TaNiCo2 (P4/mmm, tetragonal)
functional: ML-r²SCAN
relative change in magnetic moment per unit volumetric strain, (dM/M)/(dV/V): 2.25

GdSc4Al9Zn4Fe2Si (I4/mmm, tetragonal)
functional: ML-r²SCAN
relative change in magnetic moment per unit volumetric strain, (dM/M)/(dV/V): 0.43

Ni7Au2 (P-31m)
functional: ML-r²SCAN
relative change in magnetic moment per unit volumetric strain, (dM/M)/(dV/V): 0.88

Co4Pt (I4/m, tetragonal)
functional: ML-r²SCAN
relative change in magnetic moment per unit volumetric strain, (dM/M)/(dV/V): 0.42

YMnF7 (P2_1/c, monoclinic)
functional: ML-r2SCAN+U
relative change in magnetic moment per unit volumetric strain, (dM/M)/(dV/V): 0.09

Sc2TaCu4P4 (Pmmm, orthorhombic)
functional: ML-r²SCAN
relative change in magnetic moment per unit volumetric strain, (dM/M)/(dV/V): 3.52

Mg12Cu3Pd10Pt5 (P4/mmm, tetragonal)
functional: ML-r²SCAN
relative change in magnetic moment per unit volumetric strain, (dM/M)/(dV/V): 1.82

Co2CuAu (P-3, trigonal)
functional: ML-r²SCAN
relative change in magnetic moment per unit volumetric strain, (dM/M)/(dV/V): 0.41

HfScCr2Si4B4 (I4/mmm, tetragonal)
functional: ML-r²SCAN
relative change in magnetic moment per unit volumetric strain, (dM/M)/(dV/V): 6.11

MnCoRu6Rh8 (Cm, monoclinic)
functional: ML-r²SCAN
relative change in magnetic moment per unit volumetric strain, (dM/M)/(dV/V): 1.31

FeGa2Te4 (I-42m, tetragonal)
functional: ML-r²SCAN
relative change in magnetic moment per unit volumetric strain, (dM/M)/(dV/V): 0.16

YZr2P3IrOs2 (P-62m, hexagonal)
functional: ML-r²SCAN
relative change in magnetic moment per unit volumetric strain, (dM/M)/(dV/V): 4.55

LiCaNb14V4O20 (P1)
functional: ML-r2SCAN+U
relative change in magnetic moment per unit volumetric strain, (dM/M)/(dV/V): 1.16

TaRhFe (Cm, monoclinic)
functional: ML-r²SCAN
relative change in magnetic moment per unit volumetric strain, (dM/M)/(dV/V): 1.40

Hf4Nb2Zn4IrRh (P4/mmm, tetragonal)
functional: ML-r²SCAN
relative change in magnetic moment per unit volumetric strain, (dM/M)/(dV/V): 4.39

Nb2Mn3Rh (P6_3/mmc, hexagonal)
functional: ML-r²SCAN
relative change in magnetic moment per unit volumetric strain, (dM/M)/(dV/V): 1.54

Ca4MgCo3As4N6 (P4/mmm)
functional: ML-r²SCAN
relative change in magnetic moment per unit volumetric strain, (dM/M)/(dV/V): 1.85

SrMnFeSi2 (P-62m, hexagonal)
functional: ML-r²SCAN
relative change in magnetic moment per unit volumetric strain, (dM/M)/(dV/V): 0.82

Ca2NiMoO6 (P2_1/c, monoclinic)
functional: ML-r2SCAN+U
relative change in magnetic moment per unit volumetric strain, (dM/M)/(dV/V): 0.02

Zr5ScZnSi4Ir4 (P3m1, trigonal)
functional: ML-r²SCAN
relative change in magnetic moment per unit volumetric strain, (dM/M)/(dV/V): 1.35

Mo2(BO3)F3 (R32, rhombohedral)
functional: ML-r²SCAN
relative change in magnetic moment per unit volumetric strain, (dM/M)/(dV/V): 0.15

Nb4Fe3Pd3 (P4/mmm, tetragonal)
functional: ML-r²SCAN
relative change in magnetic moment per unit volumetric strain, (dM/M)/(dV/V): 2.15

NiFe2Cl6 (C2/m)
functional: ML-r2SCAN+U
relative change in magnetic moment per unit volumetric strain, (dM/M)/(dV/V): 0.04

Co7Zn3 (C2/m, monoclinic)
functional: ML-r²SCAN
relative change in magnetic moment per unit volumetric strain, (dM/M)/(dV/V): 0.53

Mn3Ag4Te3Au2O18 (C2, monoclinic)
functional: ML-r2SCAN+U
relative change in magnetic moment per unit volumetric strain, (dM/M)/(dV/V): 0.14

Ni7Ge3Se3S10 (P-3, trigonal)
functional: ML-r2SCAN+rVV10
relative change in magnetic moment per unit volumetric strain, (dM/M)/(dV/V): 0.35

AlCu2Mo2Se6O2 (R-3)
functional: ML-r2SCAN+U
relative change in magnetic moment per unit volumetric strain, (dM/M)/(dV/V): 0.65

Ti3V3Ge2 (R32, rhombohedral)
functional: ML-r²SCAN
relative change in magnetic moment per unit volumetric strain, (dM/M)/(dV/V): 4.12

Na2KV(CCl)6 (P21/c)
functional: ML-r²SCAN
relative change in magnetic moment per unit volumetric strain, (dM/M)/(dV/V): 0.11

Sr2NiNbO6 (I4/m, tetragonal)
functional: ML-r2SCAN+U
relative change in magnetic moment per unit volumetric strain, (dM/M)/(dV/V): 1.55

Nb6VCu (I4/mmm)
functional: ML-r²SCAN
relative change in magnetic moment per unit volumetric strain, (dM/M)/(dV/V): 6.89

La4NiIr (C2/m)
functional: ML-r²SCAN
relative change in magnetic moment per unit volumetric strain, (dM/M)/(dV/V): 0.63